Within ML-r2SCAN+U shifted to the HSE06 gap, triclinic CrV15O24 (P1) is found to have a refractive index at long wavelengths of 2.7. triclinic C5H10N7NaO2 (P-1) was studied in ML-r2SCAN+rVV10 shifted to the HSE06 gap, where its refractive index at long wavelengths equals 1.6. Rb4Nb3InBr20 (P-1) was studied in ML-r2SCAN+rVV10 shifted to the HSE06 gap, where its refractive index at long wavelengths equals 2.2. Within ML-r2SCAN+rVV10 shifted to the HSE06 gap, monoclinic Sb10H10Cl4MnN2 (C2/c) is found to have a refractive index at long wavelengths of 2.7. monoclinic BaCuCrTe3 (P21/m) was studied in ML-r2SCAN+rVV10 shifted to the HSE06 gap, where its refractive index at long wavelengths equals 3.4. Within ML-r2SCAN shifted to the HSE06 gap, orthorhombic Ca8Sn3Ge (C2221) is found to have a refractive index at long wavelengths of 4.1. monoclinic RbNaMgO2 (C2/m) was studied in ML-r2SCAN shifted to the HSE06 gap, where its refractive index at long wavelengths equals 1.7. Cs3V2Br9 (P63/mmc) was studied in ML-r2SCAN+U shifted to the HSE06 gap, where its refractive index at long wavelengths equals 1.9. triclinic InV(BF4)F2 (P1) was studied in ML-r2SCAN+U shifted to the HSE06 gap, where its refractive index at long wavelengths equals 1.56. Within ML-r2SCAN+rVV10 shifted to the HSE06 gap, cubic Sr3Mg3Si12P16 (P4332) is found to have a refractive index at long wavelengths of 3.0. CeZnAsN (P4/nmm) was studied in ML-r2SCAN shifted to the HSE06 gap, where its refractive index at long wavelengths equals 4.0. monoclinic MnSi10At2Ir (Cm) was studied in ML-r2SCAN+rVV10 shifted to the HSE06 gap, where its refractive index at long wavelengths equals 3.9. Within ML-r2SCAN+rVV10 shifted to the HSE06 gap, monoclinic CeTeSe4 (P2/m) is found to have a refractive index at long wavelengths of 3.5. Within ML-r2SCAN+rVV10 shifted to the HSE06 gap, rhombohedral Li2SnH2I4 (R-3) is found to have a refractive index at long wavelengths of 2.3. tetragonal Cu2GaAlSe4 (I-4) was studied in ML-r2SCAN+rVV10 shifted to the HSE06 gap, where its refractive index at long wavelengths equals 2.7. monoclinic Rb3LiF6 (P21/c) was studied in ML-r2SCAN shifted to the HSE06 gap, where its refractive index at long wavelengths equals 1.50. Within ML-r2SCAN shifted to the HSE06 gap, hexagonal Cs3K2RbGd6O12 (P-6m2) is found to have a refractive index at long wavelengths of 1.9. Within ML-r2SCAN+rVV10 shifted to the HSE06 gap, tetragonal Rb2AuBr5 (I4mm) is found to have a refractive index at long wavelengths of 2.6. orthorhombic YScSe3 (Pnma) was studied in ML-r2SCAN+rVV10 shifted to the HSE06 gap, where its refractive index at long wavelengths equals 2.8. orthorhombic Sr3AgF7 (Cmcm) was studied in ML-r2SCAN shifted to the HSE06 gap, where its refractive index at long wavelengths equals 1.50. Within ML-r2SCAN+rVV10 shifted to the HSE06 gap, triclinic S10H14N8O2 (P-1) is found to have a refractive index at long wavelengths of 1.9. monoclinic Na2U3Cl8 (C2/m) was studied in ML-r2SCAN+U shifted to the HSE06 gap, where its refractive index at long wavelengths equals 2.1. Within ML-r2SCAN shifted to the HSE06 gap + spin-orbit coupling, rhombohedral AcAgSeS (R-3m) is found to have a refractive index at long wavelengths of 2.6. Within ML-r2SCAN+rVV10 shifted to the HSE06 gap, C6H6N2O4 (Pc) is found to have a refractive index at long wavelengths of 1.7.